ML estimates for known or invented materials (not calculations).

Within ML-r²SCAN, La3Ti4AlIn18Bi5 (P-4m2) is found to have a compression modulus of 62 GPa.

La5Co12Al54 (P6/mmm) was studied in ML-r²SCAN, where its compression modulus equals 107 GPa.

Within ML-r²SCAN+rVV10, Ba12Y5In2Bi11 (Cmce) is found to have a compression modulus of 31.4 GPa.

Within ML-r²SCAN, FeS4Al4 (I4/mmm) is found to have a compression modulus of 80 GPa.